Estimates for ideal, clean interfaces

hexagonal YSi₂(101̄1)/cubic Al(110) | ML-predicted r²SCAN+rVV10 | work of separation: 1.5 J/m²
cubic ScSb(100)/cubic ZrRu(100) | ML-predicted r²SCAN+rVV10 | work of separation: 2.89 J/m²
Co(0001) on Si3N4(10−10) (α-silicon nitride structure) | ML-predicted r²SCAN+rVV10 (remark: this method failed its lab check) | work of separation: 2.48 J/m²
cubic YAg(100)/tetragonal CaCrO₄(101) | ML-predicted r²SCAN+rVV10 (remark: this method failed a lab check: work of separation) | work of separation: 3.73 J/m²
orthorhombic IrSi(101)/hexagonal Er(0001) | ML-predicted r²SCAN+rVV10 | work of separation: 3.79 J/m²
tetragonal TiAlN₂(110) [rock salt (100)]/SiO₂(100) (P4₁2₁2) | ML-predicted r²SCAN+rVV10 (remark: this method failed a lab check: work of separation) | work of separation: 2.32 J/m²
Im-3m V(100) on F-43m AlAs(100) | ML-predicted r²SCAN+rVV10 (remark: this method failed a lab check: work of separation) | work of separation: 3 J/m²
cubic TiIr₃(111)/orthorhombic GdScO₃(110) | ML-predicted r²SCAN+rVV10 (remark: this method failed a lab check: work of separation) | work of separation: 2.05 J/m²